Machine-learning estimates, not calculations

ZnSe, pair made of Fe at an interstitial site and a S-for-Se substitution
functional: ML-predicted HSE
binding energy (positive if they attract) (between neutral defects): 0.14 eV